At the ML-r2SCAN level, Ge1 I4 In1 in C2/m, No. 12 shows an electronic permittivity by r2SCAN of 6.36.
According to ML-r2SCAN, Al1 O6 Sb1 Te1 in P312, No. 149 has an electronic permittivity by r2SCAN of 4.64.